Machine-learning estimates, not calculations

We ran ML-predicted r2SCAN+rVV10 on CuSe₂(101) deposited on t-ZrO₂(101) (remark: this method failed a lab check: work of separation) and found that its ideal work of separation (W_sep) is 0.44 J/m^2.